Rough figures, taken from calculations and perturbed at random.

In the case of P in place of As at the interface of In0.5Al0.5As on In0.5Ga0.5As(001) (1.44×10¹⁴ per cm²), the shift of the band offsets (In0.5Al0.5As less In0.5Ga0.5As) from approximate HSE06 hybrid DFT is 0.0 eV.
Approximate r²SCAN+rVV10 with HSE06 band edges predicts the electron barrier for Sn (100) on a zinc blende-structured BN (110) substrate to be 1.78 eV.
Approximate r²SCAN+rVV10 with HSE06 band edges predicts the conduction offset (film less substrate) for F-43m InSb(100) on P21/c HfO2(11-1) to be about -0.8 eV.
Density functional theory with approximate r2SCAN meta-GGA puts the shift of the band offsets (GaAs less Ge) for lead occupying the germanium site at the interface of GaAs grown on (001)-oriented germanium (1.55×10¹⁴ cm⁻²) at about 0.11 eV.
In this work, the migration barrier (in all three dimensions) for diffusion of interstitial S in zinc-blende boron nitride (F4̄3m, No. 216, q=+2, unpaired electrons: 2) (remark: If the spin changes on the way, to 0 unpaired electrons, the barrier in r2SCAN could be as low as 4.10 eV; If the spin changes on the way, to 0 unpaired electrons, the barrier in HSE06 could be as low as 4.08 eV) at the approximate r2SCAN meta-GGA level is about 5.14 eV.
The approximate r2SCAN meta-GGA free energy of segregation to grain boundaries for Ni alloyed with W (T = 700 K) is about -0.31 eV.
The approximate HSE06 hybrid DFT functional places the migration barrier (in all three dimensions) for diffusion of interstitial As in 3C-carborundum (F4̄3m, No. 216, q=+1, unpaired electrons: 2) (remark: If the spin changes on the way, to 0 unpaired electrons, the barrier in r2SCAN could be as low as 3.18 eV; If the spin changes on the way, to 0 unpaired electrons, the barrier in HSE06 could be as low as 3.10 eV) at about 3.58 eV.
[approximate HSE06 hybrid DFT] The binding energy (positive if they attract) (between neutral defects) for a C–C defect pair (C_O–C_O) in hafnium zirconate (HfZrO₄) (Pc, No. 7, ordered alloy) (remark: a level of C_O–C_O may be missing) is about 4.75 eV.
Checked the approximate r2SCAN meta-GGA segregation energy at the deepest site for Co alloyed with Ta (T = 700 K) and got about -1.29 eV.
Note on a Mg dopant on a Si site paired with a vanadium dopant on a Si site in 4H-carborundum: binding energy (positive if they attract) (between neutral defects) with approximate HSE06 hybrid DFT is about 1.45 eV.
The approximate r2SCAN meta-GGA functional places the partition energy (inside Ge less inside Si) for substitutional Pb on Ge or Si sites at the Ge/Si(001) interface (1.69×10¹⁴ cm⁻²) at about -0.13 eV.
[approximate HSE06 hybrid DFT] The migration barrier (in all three dimensions) for migration of the F_O–Vac_O pair in α-quartz silicon(IV) oxide (P3₂21, No. 154, q=+1) (remark: r2SCAN's barrier changed by +0.31 eV from the smaller supercell to the larger, so it may not be converged in the cell's size; The r2SCAN search in 72 sites also met a path whose top is at only about 4.1 eV; At the highest saddle the closed shell isn't the lowest electronic state) is about 5.30 eV.
The lowest energy found relative to the nearest pair (charge -1, 5.68 Å apart) that approximate r2SCAN meta-GGA assigns to a C–Ga defect pair (C_Ge–Ga_Ge) in diamond-cubic germanium is about 0.3 eV.
